Machine-learning estimates, not calculations

monoclinic hafnium oxide (P2₁/c), Kᵢ-Li_Hf associate | ML-estimated HSE06 (remark: shallow levels aren't counted) | trap depth E_c − E_t (0/2-) 4.15 eV